# ML estimates for known or invented materials

| crystal | symmetry | case | method | remark | result |
|---|---|---|---|---|---|
| LaCd(111) contact on BaSnO3(100) | - | - | ML-r2SCAN+rVV10 with HSE06 band edges | this method failed a lab check | electron barrier -0.85 eV |
| Hf0.5Al0.28Ti0.22O1.86 glass | - | - | ML-DFT-r2SCAN | a learned potential made the glass | static dielectric constant 17.9 |
| Ag(111)–monolayer α-In2Se3 (tetrahedral In down) interface | - | - | ML-r2SCAN+rVV10 | - | unrelaxed work of separation 0.55 J/m² |
| ZrCoIrAl | C2/m | - | ML-DFT-r2SCAN | - | bulk modulus 179 GPa |
| Mo3Os on In2AsP(001) | - | - | ML-DFT-r2SCAN | - | interface energy 0.95 J/m² |
| V12Ag3Bi2B6O44 | Pm-3m | - | ML-DFT-r2SCAN | - | bulk modulus 105 GPa |
| ZnS0.75Te0.25–In0.125Al0.875As heterointerface on a (001) GaAs substrate | - | - | ML-HSE06+SOC | this method failed a lab check | hole barrier from the first layer into the second -0.33 eV |
| tetragonal MgFe2P2 | I4/mmm | - | ML-DFT-r2SCAN | - | plasma frequency 2.12 eV |
| ZrMo2 in contact with AlAs(001) | - | - | ML-DFT-r2SCAN | - | interface energy 0.47 J/m² |
| tetragonal Mg4RhAg | P4/mmm | - | ML-DFT-r2SCAN | - | formation energy -0.27 eV per atom |
| TaGe2(10-11) contact on Ag2O3(010) | - | - | ML-r2SCAN+rVV10 with HSE06 band edges | this method failed a lab check | electron barrier 0.19 eV |
| ScNi2 on AlN(000-1) | - | - | ML-r2SCAN with HSE06 band edges | this method failed a lab check | electron barrier 1.49 eV |
| monoclinic Al2GeS4 | C2/m | - | ML-r2SCANh | - | formation energy -0.89 eV per atom |
| V6CrFe2Si2Sn | C2 | - | ML-DFT-r2SCAN | - | mean linear thermal expansion at 300 K 9.2 ppm/K |
| ZrMg on top of SiO2 | - | - | ML-DFT-r2SCAN | a learned potential made the glass | unrelaxed work of separation 1.43 J/m² |
| Ge3N4(10-10) deposited on SnSe2(0001) | - | - | ML-r2SCAN+rVV10 with HSE06 band edges | - | valence offset (film less substrate) -0.02 eV |
| orthorhombic TiMoNi6 | Pmm2 | (0 0 1) surface | ML-DFT-r2SCAN | - | surface energy 2.43 J/m² |
| monoclinic La2GaSi | P21/m | - | ML-DFT-r2SCAN | - | shear modulus 38.1 GPa |
| tetragonal Y2AgGa2 | P4/mbm | - | ML-DFT-r2SCAN | - | predicted band gap 0.00 eV |
| hexagonal NiCo2 | P63/mmc | paired Co-on-Ni and Ni-on-Co antisites, charge: 0 | ML-DFT-r2SCAN | - | energy to exchange two nearby atoms 0.03 eV |
| Hf0.64Mg0.29Al0.07O1.675 glass | - | - | ML-r2SCAN+rVV10 | a learned potential made the glass | Young's modulus 146 GPa |
| tetragonal CsCuWTe4 | I-4 | - | ML-r2SCAN and r2SCAN+rVV10 | - | static dielectric constant 10.5 |
| hexagonal LaMg6Zn4 | P-6m2 | - | ML-DFT-r2SCAN | - | bulk modulus 53 GPa |
| tetragonal Pd5Se3S2 | P4212 | (1 0 0) surface | ML-DFT-r2SCAN | - | surface energy 0.74 J/m² |
| PbSe(100) deposited on InN(10-10) | - | - | ML-r2SCAN+rVV10 with HSE06 band edges | - | valence offset (film less substrate) 1.22 eV |
| monoclinic Sr8CaMg3Mo4O24 | P21/c | - | ML-r2SCAN+U | - | formation energy -2.92 eV per atom |
| CaSi on CdSe(10-10) | - | - | ML-DFT-r2SCAN | - | interface energy -1.59 J/m² |
| trigonal Hf8ON10 | P312 | - | ML-DFT-r2SCAN | - | formation energy -1.95 eV per atom |
| tetragonal YbCo2Ca2 | I4/mmm | - | ML-DFT-r2SCAN | - | bulk modulus 35.7 GPa |
| monoclinic SrOS | Cc | 300 K | ML-r2SCAN+rVV10 | - | isotopically pure lattice thermal conductivity 2.47 W/(m K) |
| tetragonal LiYVO4 | P-421m | - | ML-r2SCAN+U | - | predicted band gap 1.37 eV |
| Y2ScZrO | P4/mmm | neutral O vacancy, O-rich | ML-DFT-r2SCAN | - | formation energy 6.79 eV |